Surrogate-model predictions

P6/mmm titanium diboride (0001) grown on R-3m thallium bismuth telluride (0001) | ML-predicted r2SCAN+rVV10 (remark: this method failed a lab check: work of separation) | work of separation 2.3 J/m²
I4/mmm indium (110) grown on Pnma strontium yttrium oxide (001) | ML-predicted r2SCAN+rVV10 (remark: this method failed a lab check: work of separation) | work of separation 0.9 J/m²